Neural-network predictions for real and hypothetical materials

ML-r²SCAN+U run on InCrO4 in Cmcm, at 300 K finished: wave-like tunneling share of κL in percent = 3.2